These calculated values have been blurred a little, so none is exact

{"compound": "polar orthorhombic HfO2", "space_group": "Pca21", "system": "Ta in place of one Hf atom beside Al at a Hf site", "method": "approximate HSE06", "remark": "some electrons of Al_Hf–Ta_Hf(-8) may be the host's own; Al_Hf–Ta_Hf(-8) may not be converged; some electrons of Ta_Hf(-5) may be the host's own; Ta_Hf(-5) may not be converged", "energy released by the reaction Al_Hf(-1) + Ta_Hf(-5) + 2 e⁻ → Al_Hf–Ta_Hf(-8) [eV]": -0.15}
{"compound": "4H-SiC", "system": "C_Si-N_C complex", "method": "approximate HSE06", "binding energy (positive if they attract) (C_Si(0) + N_C(+1) + 2 e⁻ → C_Si–N_C(-1)) [eV]": 1.76}